Machine-learning estimates, not calculations

Calculations on Fm-3m TiN(100) on Pmmn Cu3Ge(001) with ML-r2SCAN+rVV10 yield a work of separation of 1.56 J/m².

With ML-r2SCAN+rVV10, we obtain for perovskite Ti3AlC(100) deposited on tetragonal YB4(100) a work of separation of 2.74 J/m².

With ML-r2SCAN+rVV10, we obtain for rhombohedral NaRhO2(0001) deposited on orthorhombic Na2PtO2(011) a work of separation of 1.52 J/m².

With ML-r2SCAN+rVV10, we obtain for cubic BaMoO3(110) deposited on cubic AlAs(110) (remark: this method failed a lab check: work of separation) a work of separation of 1.68 J/m².

With ML-r2SCAN+rVV10, we obtain for cubic ZrRu(110) deposited on cubic Si(110) (remark: this method failed a lab check: work of separation) a work of separation of 3.85 J/m².

Calculations on cubic Mg3NF3(100) deposited on orthorhombic Rb2P3(001) with ML-r2SCAN+rVV10 yield a work of separation of 0.36 J/m².

With ML-r2SCAN+rVV10, we obtain for Pm-3m CuAu3(110) on P6/mmm LaZn5(10-10) a work of separation of 3.5 J/m².

With ML-r2SCAN+rVV10, we obtain for tetragonal TiGa3(112) deposited on tetragonal Hf5Te4(100) a work of separation of 1.13 J/m².